These notes report only estimates from a machine-learned model of what the named methods would give, not calculations or measurements. Some random noise has been added.

System: the 1NN complex of Cl at a site normally held by O with the Pd_Sn substitutional defect in litharge-type SnO; functional: ML-HSE06; pair dissociation energy (energy needed to split the neutral pair into isolated neutral defects): 2.1 eV.
Question: For the F_O substitutional defect next to the Bi-on-O substitution in TiO2 (P42/mnm), what is the complex binding energy (sum of the two neutral formation energies minus that of the neutral pair) in ML-HSE06? Answer: 1.5 eV.
The entry for Ta at an interstitial site directly beside the Pt interstitial in zinc-blende InP (remark: all defects neutral) records the ML-HSE06 pairwise binding energy as about 0.7 eV.
The short answer is that the ML-HSE06 pair binding strength (energy by which the neutral pair lies below its separate neutral constituents) for the Sc_i defect and Se substituting for O on neighbouring sites in Y2O3 (Ia-3) is 0.5 eV.
At the ML-HSE06 level, the pair binding energy (neutral charge states, negative if unbound) for the centre in monolayer MoSe2 resulting from the capture of an added Au atom on top of the layer by the Mo monovacancy is about 3.09 eV.
Here the binding energy (drop in energy from two distant neutral defects to one neutral pair) for the Sr-on-Si substitution as a nearest neighbour of an interstitial Li atom in 3C-SiC is given by ML-HSE06 as about 2.02 eV.
The table lists the ML-HSE06 neutral complex binding energy for GaP with one Zn atom in place of a host Ga atom sitting right next to a single F atom replacing P as 2.1 eV.
For monolayer MoTe2 containing an extra Li atom on the monolayer and an adsorbed Li atom as nearest neighbours, the binding energy (neutral pair relative to its separate neutral parts, positive if bound) at the ML-HSE06 level of theory is about 0.8 eV.
Modelling ZrSiO4 (I41/amd) in which a vacancy on the Si sublattice has captured Na at an interstitial site with ML-HSE06, one finds that the neutral binding energy (referenced to the two isolated neutral defects, positive if pairing is favoured) is 7.0 eV.
With ML-HSE06, the binding energy for the first-neighbour pair formed by one Na atom in an interstitial position and Mg occupying one Zr site in zircon, ZrSiO4 (remark: all defects neutral) is 6.1 eV.
